According to ML-r2SCAN with HSE06 band edges, Pm on Hf's site in Sr2HfTiO6 [P4mm] (remark: further charges may be stable; 4f levels left out) has a (0/-) defect level above the top of the valence band of 0.66 eV. At the ML-r2SCAN+rVV10 level, amorphous S35Mo23Zn22Zr20 oxide (remark: a learned potential made the glass) shows a formation energy per atom of -2.33 eV/atom.